Neural-network predictions for real and hypothetical materials.

formula	symmetry	case	method	remark	result
Re (0001) contact to 1L-MoS<sub>2</sub>	-	-	ML-r²SCAN+rVV10 with HSE06 band edges	this method failed a lab check	n-type Schottky barrier 0.60 eV
Al4 Be1 S7	Cc	missing S atom (VS)	ML-DD-RSH-CAM	further charges may be stable	E(+/0) - E<sub>VBM</sub> 2.09 eV
Tl (0001)–BaSO<sub>4</sub> (100) interface	-	-	ML-r²SCAN+rVV10	this method failed a lab check	interface separation energy 0.30 J/m²
In<sub>0.3125</sub>Al<sub>0.5625</sub>Ga<sub>0.125</sub>Sb/InSb heterojunction grown on In<sub>0.375</sub>Al<sub>0.625</sub>Sb(110)	-	-	ML-HSE06+SOC	this method failed a lab check	conduction band discontinuity ΔE<sub>c</sub> (positive if higher in the second layer) -0.47 eV
Mg<sub>2</sub>Cu on a H-terminated diamond (110) substrate	-	-	ML-r²SCAN	-	areal energy density of the interface 0.01 J/m²
Be1 Sb1 Ti6	P-6m2	-	ML-r²SCAN+rVV10	-	predicted band-gap energy 0.00 eV
ScIn<sub>3</sub> on a ZnO (0001) substrate	-	-	ML-r²SCAN	-	areal energy density of the interface -2.97 J/m²
Ge1 La2 Zn3	Fmmm	-	ML-r²SCAN	-	predicted band-gap energy 0.00 eV